W2GdRbO8 (space group C2/c, no. 15)
functional: ML-HSE06
estimated band gap: 5.18 eV

Pt4S3Cl4 (space group P-1, no. 2)
functional: ML-HSE06
estimated band gap: 2.08 eV

CrV4NbO12 (space group P1, no. 1)
functional: ML-HSE06
estimated band gap: 2.03 eV

AlNaK2As2 (space group Ibam, no. 72)
functional: ML-HSE06
estimated band gap: 2.00 eV

Rb4GeSiSe6 (space group Cm)
functional: ML-HSE06
estimated band gap: 2.75 eV

La3SbS3 (space group R3c)
functional: ML-HSE06 with spin-orbit coupling
estimated band gap: 0.97 eV

PaLaSr2As4 (space group P2/m, no. 10)
functional: ML-HSE06
estimated band gap: 0.76 eV

Cs3HoSb2 (space group P-3m1)
functional: ML-HSE06
remark: 4f levels left out
estimated band gap: 1.18 eV

K9Zr2I6N2O4 (space group P1)
functional: ML-HSE06
estimated band gap: 2.18 eV

NiPd14Se (space group Amm2)
functional: ML-HSE06
estimated band gap: 0.00 eV

CdTe2 (space group P-42_1m, no. 113)
functional: ML-DD-RSH-CAM with spin-orbit coupling
estimated band gap: 1.51 eV

Ta6Ti7Li2O30 (space group P3, no. 143)
functional: ML-HSE06
estimated band gap: 4.26 eV

Na2Cu5Si4O14 (space group P-1)
functional: ML-HSE06
estimated band gap: 3.94 eV

B12SiO20 (space group I23, no. 197)
functional: ML-HSE06
estimated band gap: 7.90 eV

AlLaLi2O4 (space group I-42m, no. 121)
functional: ML-HSE06
estimated band gap: 6.05 eV

Sn8Cs2Sb2P7 (space group P1, no. 1)
functional: ML-HSE06
estimated band gap: 0.32 eV

C13H11N3O (space group P-1, no. 2)
functional: ML-HSE06
estimated band gap: 3.43 eV

Sr2SnWO6 (space group P21/c)
functional: ML-HSE06
estimated band gap: 1.88 eV

HfAlCu2Ge4Pd3Rh (space group P-4m2, no. 115)
functional: ML-HSE06
estimated band gap: 0.00 eV

Ti3Mg4O10 (space group C222_1, no. 20)
functional: ML-HSE06
estimated band gap: 4.70 eV

TlSeI (space group Pnma)
functional: ML-HSE06
estimated band gap: 1.80 eV

Al2Se2IBr (space group Cm)
functional: ML-HSE06
estimated band gap: 3.11 eV

Al3BaP3H5 (space group Cm, no. 8)
functional: ML-HSE06
estimated band gap: 2.45 eV

C12H10N2PtSe2 (space group C2/c, no. 15)
functional: ML-HSE06
estimated band gap: 2.51 eV

WZr3Sm6S17 (space group P-3m1, no. 164)
functional: ML-DD-RSH-CAM with spin-orbit coupling
remark: 4f levels left out
estimated band gap: 1.15 eV

C7H9AgF4O4S2 (space group P-1)
functional: ML-HSE06
estimated band gap: 4.27 eV

YNaFr2H6 (space group P2_1, no. 4)
functional: ML-HSE06
estimated band gap: 3.73 eV

SnBaAs2 (space group I-42d, no. 122)
functional: ML-HSE06
estimated band gap: 0.82 eV

Cs3CuBr5 (space group Ibam)
functional: ML-HSE06
estimated band gap: 1.52 eV

LiSmSe2 (space group C2/m)
functional: ML-DD-r2SCANH
remark: 4f levels left out
estimated band gap: 2.66 eV

CaSiGeSO4 (space group P-1, no. 2)
functional: ML-HSE06
estimated band gap: 4.19 eV

PaOBr2 (space group R3m)
functional: ML-HSE06
estimated band gap: 1.80 eV